- YAg3Se3 [R-3], (3-1-21) surface plane: ML-r2SCAN+D4 ionization potential (IP) 5.33 eV
- amorphous Fe28Zn28Ga26Ge18 oxide: ML-r2SCAN meta-GGA (remark: a learned potential made the glass) static relative permittivity εr 11.7
- a-Ti0.58La0.42O1.79: ML-r2SCAN meta-GGA (remark: a learned potential made the glass) static relative permittivity εr 25.7
- a-Ge12S29Se35Si12Te12: an ML model of a learned potential density 3.30 g/cm3
- P63/mmc BaAgSb(0001)/Fm-3m Mg2Si(110): ML-r2SCAN+rVV10 with HSE06 band edges barrier height for holes going from BaAgSb to Mg2Si 0.89 eV
- CsNaHf4Bi2O12 [C2/c]: ML-r2SCAN meta-GGA ε_inf 3.89
- a-As12Ge35S27Ta26: ML-r2SCAN+rVV10 (remark: a learned potential made the glass) Young's modulus E 72 GPa
- TiSnO4 [P21], (001) surface, from the bulk band edges: ML-HSE06 hybrid DFT ionization potential (IP) 8.52 eV